A fitted model's guesses for materials that may not exist (not calculations)

As3Zr in contact with a-Al2O3 by ML-r2SCAN meta-GGA (remark: a learned potential made the glass; this method failed a lab check) -> Φ_m,eff 4.37 eV
Sc3Nb in contact with a-ZrO2 by ML-r2SCAN meta-GGA (remark: a learned potential made the glass; this method failed a lab check) -> Φ_m,eff 3.59 eV
PbOs on amorphous HfSiO4 by ML-r2SCAN meta-GGA (remark: a learned potential made the glass; this method failed a lab check) -> Φ_m,eff 4.26 eV
crystalline Zr3ScN4 on amorphous HfO2 by ML-r2SCAN meta-GGA (remark: a learned potential made the glass; this method failed a lab check) -> Φ_m,eff 3.40 eV